| crystal | symmetry | theory | remark | result |
|---|---|---|---|---|
| YHgSbTe | P3m1 | ML-HSE06 | - | estimated minimum direct energy gap 0.9 eV |
| MgPt$_5$Ni$_6$ | Immm | ML-r2SCAN | - | spin polarisation at the Fermi level -61 % |
| LaGaZn$_4$ | P6/mmm | ML-r2SCAN | - | lowest plasmon energy 13 eV |
| Si0.90625Ge0.09375/Ge0.875Sn0.125 on Si0.5Ge0.5(001) | - | ML-HSE06 + spin-orbit coupling | - | estimated band gap E$_g$ of the first layer 0.8 eV |
| YMoFe$_2$O$_8$ | P2/c | ML-r²SCAN+U | - | Curie-Weiss temperature θ$_{CW}$ -237 K |
| Cs$_2$SrS$_2$ | P2$_1$/c | ML-r²SCAN+rVV10 | - | cohesion energy calculated with SO coupling 3.6 eV per atom |
| Au$_7$V | I4/mmm | ML-r2SCAN | - | density of electronic states at ε$_F$ 0.39 per eV per atom |
| KNpI3Br2Cl3 | C2/c | ML-r²SCAN+rVV10 | - | magnetic polarization J 0.02 T |
| La$_4$Tm$_2$NpO$_{12}$ | P4mm | ML-r²SCAN+U | - | largest phonon DOS gap 25 cm-1 |
| Cu$_6$Hf$_8$Ge | R$\bar{3}$ | ML-r2SCAN | - | ε$_2$ at 0.5 eV excluding the intraband (Drude) term 74 |
| Sr$_4$Nb$_2$O$_9$ | P6$_3$/m | ML-r2SCAN | - | average ħω_LO 57 meV |
| Sc2Cr2Fe2Pd3Pt14 | P4mm | ML-r2SCAN | - | min. plasma freq. 2.0 eV |
| ordered Sn$_{0.5}$Ge$_{0.5}$O | R$\bar{3}$m | ML-r²SCAN+rVV10 | - | longitudinal speed of sound 4.5 km s⁻¹ |
| Ag$_2$GeSe$_2$Te | Cmc2$_1$ | ML-r²SCAN+rVV10 | - | electron m* (∥ c) 0.09 m₀ |
| TlInBi$_2$BrClO$_4$ | C2/m | ML-r²SCAN+rVV10 | - | electron density-of-states effective mass 0.5 m₀ |
| SrZn$_2$(AsO$_4$)$_2$ | P2$_1$/c | ML-r²SCAN + spin-orbit coupling | - | conduction-band spin-splitting coefficient α 0.000 eV Å |
| Al$_2$Mg$_3$In | Pn$\bar{3}$ | ML-r2SCAN | - | CIE 1976 lightness 92 |
| Mn3MoSe6 | Ia-3 | ML-r²SCAN+U | - | magnetic polarization J 0.70 T |
| Cs2CdHf2S6 | C2/m | ML-r²SCAN+rVV10 shifted to the HSE06 gap | - | Abbe number V$_d$ 11 |
| Ag6S7 | P21/m | ML-r2SCAN | - | largest phonon DOS gap 81 cm-1 |
| Cd$_3$Hf$_2$TiO$_9$ | P$\bar{3}$m1 | ML-r²SCAN shifted to the HSE06 gap | - | ordinary refractive index at 589 nm 2.2 |
| Sc$_4$VRh$_3$ | I4/mmm | ML-r2SCAN | - | bulk modulus B 125 GPa |
| Cu$_3$TeS$_3$Br | R3m | ML-r2SCAN | - | highest LO phonon frequency at Γ 353 cm-1 |
| Tl (0001) on a BaO-terminated BaSnO$_3$ (001) substrate | - | ML-r²SCAN+rVV10 | this method failed a lab check | Young contact angle θ$_Y$ 75 ° |
| Fr$_2$TlYF$_6$ | Fm$\bar{3}$m | ML-r2SCAN | - | DFT+SOC formation energy -3.3 eV per atom |
| HfZrNiN | P$\bar{6}$m2 | ML-r2SCAN | - | reflectance dip wavelength 539 nm |
| Ca$_2$BaO$_3$ | Cmc2$_1$ | ML-r2SCAN | - | Debye temperature from the first moment of the phonon density of states 497 K |
| Mo3Re2Tc3 | R32 | ML-r2SCAN | - | mean atomic volume 15 Å³ per atom |
| Y14VTe3P3Se7 | P4/mmm | ML-r2SCAN | - | mean atomic volume 25 Å³ per atom |
| CaScGe | P63/mmc | ML-r2SCAN | - | Poisson's ratio ν 0.22 |
| SrPt$_2$Au | P6$_3$/mmc | ML-r2SCAN | - | v$_t$ 1.8 km s⁻¹ |
| Na3YAs2 | Ibam | ML-r2SCAN | - | estimated hydrostatic deformation potential of the gap (dE_g/dlnV) -1.2 eV |